Predictions of a model fitted to DFT for materials that may not exist (not simulated directly):

* NbZn7 (space group Pmm2, orthorhombic): ML-r2SCAN E_f -0.07 eV atom⁻¹
* BaO8Si2Sr3 (space group P-1, triclinic): ML-r2SCAN+U+rVV10 E_f -3.37 eV atom⁻¹
* Ca2CrGe2O7(110) (space group P-42_1m, tetragonal): ML-r2SCAN γ_surf 0.84 J/m^2
* AgK5P2 (space group P2_12_12_1, orthorhombic): ML-r2SCAN+rVV10 effective mass of holes 5.5 mₑ
* interface between W (110) and PbWO4 (001) (scheelite structure): ML-r2SCAN+rVV10 with HSE06 band edges n-type barrier height 1.51 eV
* PtZn/GaN (10-10) interface: ML-r2SCAN with HSE06 band edges (remark: this method failed a lab check) n-type barrier height 1.38 eV
* Al in Ru at 550 K: ML-r2SCAN ΔG_seg at grain boundaries -0.37 eV
* Ce2CsKSe6Zn2 (space group Cmcm, orthorhombic): ML-r2SCAN+rVV10 E_f -1.62 eV atom⁻¹
* cubic TiPtGe (110) on a cubic BaSnO3 (100) substrate, coincidence cell 4: ML-r2SCAN+rVV10 with HSE06 band edges valence band discontinuity ΔEv (positive if higher in TiPtGe) 2.76 eV
* interface of KxNa1−xNbO3 (x = 0.5) with K0.5Na0.5Ta0.25Nb0.75O3, pseudomorphic on SrTiO3(001): an ML model of a dielectric-dependent hybrid + SOC (remark: this method failed a lab check) valence band discontinuity ΔEv (positive if higher in K0.5Na0.5NbO3) 0.05 eV
* Cr11N12Sc13 (space group P1, triclinic), neutral N-site vacancy, N-rich limit: ML-PBEsol ΔEf 3.36 eV
* La0.5Bi0.5InO3/LaAl0.5Y0.5O3 on PrScO3(001): an ML model of a dielectric-dependent hybrid + SOC (remark: this method failed a lab check) conduction band discontinuity ΔEc (positive if higher in LaAl0.5Y0.5O3) 1.91 eV